Estimated by a model fitted to DFT

Formula; Theory; Remark; Work of separation [J/m²]
Pm-3m LaSn3(111) on P-3m1 La2O3(0001); ML-predicted r2SCAN+rVV10; this method failed a lab check: work of separation; 0.9
BaO(100) on SrF2(110); ML-predicted r2SCAN+rVV10; -; 0.9